Estimates, from a fitted model

Columns: ML-estimated electron work function [eV]; ML-estimated volume per atom [Å^3]; ML-estimated Debye temperature [kelvin]
Fe₀.₈₅Zn₀.₁₅, 4.41 12.2 402
CdPdRu, 4.55 15.8 268
Mg₃ZnO, 3.89 15.2 462
I₀.₀₃Al₀.₉₇, 4.13 17.6 418
Ag₃Sb₂ (Ibam, no. 72), 4.50 22 168
ZrS₁.₃₃Se₀.₆₇, 5.29 24 251
Cs2Rb2ZnTe3, 3.25 44 113
LaAl₀.₀₅B₅.₈₁, 2.89 10.3 746
YAlSb₂, 4.36 27 245
La₀.₉Sr₀.₁B₆, 2.64 10.3 754
NaFe, 2.67 22 229
CaAl₄, 3.65 21 361
Nd₃Ta₃NbCo₁₈, 3.79 14.0 294
KFe₂O₄, 4.02 13.6 363
Dy₀.₄₄Pr₀.₅₆ (P6₃/mmc, no. 194), 3.03 33 157
W₃P, 4.40 14.6 313
Si2Pd, 4.73 15.4 353
TaBe2N3, 4.87 9.0 607
Co₀.₉Ir₀.₁, 4.66 11.5 411
VTe₂Ni, 4.71 20 207
NiAl₆, 4.26 15.7 488
Cs₂SI₆, 4.84 42 105